# Learned estimates of DFT results (not first-principles results)

Ca2SiO4 (Cm) | ML-r2SCAN+SOC | valence-band spin-splitting strength αv: 0.0584 eV Å